ML-r2SCAN meta-GGA predicts that RaCeS3 (Pnma) has a high-frequency dielectric constant ε_∞ (r2SCAN) of 7.22.
ML-B3LYP gives NaAlTi15O32 (Pmm2) a clamped-ion dielectric permittivity ε(∞) of 4.23.
ML-HSE06 hybrid DFT gives SrSb2V2O11 (R-3m) a clamped-ion dielectric permittivity ε(∞) of 3.28.
ML-HSE06, on the structure from r2SCANh predicts that AlAgSeS (P2) has an optical dielectric constant ε_∞ calculated with HSE06 of 5.36.
ML-r2SCAN meta-GGA predicts that GdSc(BO3)2 (R-3) has a high-frequency dielectric constant ε_∞ (r2SCAN) of 3.45.
ML-r2SCAN and r2SCAN+rVV10 gives Sr3SnAs4 (Pnma) a clamped-ion dielectric permittivity ε(∞) of 11.1.
ML-r2SCAN meta-GGA gives BiLaSe3 (C2) a clamped-ion dielectric permittivity ε(∞) of 10.6.
ML-PBEsol+U, on the structure from r2SCAN+rVV10 gives Ba2FeSnSe5 (Pnma) a clamped-ion dielectric permittivity ε(∞) of 7.75.
ML-r2SCAN meta-GGA gives ZnAl2GeAs4 (P-42m) a clamped-ion dielectric permittivity ε(∞) of 11.1.
ML-r2SCAN meta-GGA predicts that Y2Si2Se7 (P43212) has a high-frequency dielectric constant ε_∞ (r2SCAN) of 6.83.
ML-HSE06 hybrid DFT predicts that CaV3O8 (P21/m) has a clamped-ion dielectric permittivity ε(∞) of 4.26.
ML-HSE06 hybrid DFT predicts that KFeLi4P4O14 (P-1) has a clamped-ion dielectric permittivity ε(∞) of 2.55.
ML-HSEsol predicts that Ba2PCl (R-3m) has a clamped-ion dielectric permittivity ε(∞) of 4.87.
ML-HSE06 hybrid DFT predicts that BaAl2O4 (C2) has a clamped-ion dielectric permittivity ε(∞) of 2.77.
ML-r2SCAN meta-GGA predicts that ZnAl2GeN4 (C2/c) has a high-frequency dielectric constant ε_∞ (r2SCAN) of 4.83.
ML-HSE06 hybrid DFT gives RaCu(SeO3)2 (Pmn21) a clamped-ion dielectric permittivity ε(∞) of 3.30.
ML-HSE06 hybrid DFT gives AgCdTiPO6 (R3) a clamped-ion dielectric permittivity ε(∞) of 4.21.
ML-r2SCAN and r2SCAN+rVV10 gives Mg4OI6 (P63mc) a clamped-ion dielectric permittivity ε(∞) of 4.22.
ML-r2SCAN meta-GGA gives Li11ZrP5 (Cm) a high-frequency dielectric constant ε_∞ (r2SCAN) of 7.11.
ML-r2SCAN meta-GGA gives rubidium fluoride (P63/mmc) a high-frequency dielectric constant ε_∞ (r2SCAN) of 2.05.
ML-r2SCAN and PBEsol+U gives W3Se5S (Cmc21) a clamped-ion dielectric permittivity ε(∞) of 12.4.
ML-HSE06, on the structure from r2SCAN gives CsRbZrW3O12 (P21/c) an optical dielectric constant ε_∞ calculated with HSE06 of 3.47.
ML-r2SCAN meta-GGA gives Ag3YF6 (P1) a high-frequency dielectric constant ε_∞ (r2SCAN) of 2.91.
ML-PBE0 predicts that BaEuGaTiO6 (P4/nmm) has a clamped-ion dielectric permittivity ε(∞) of 4.67.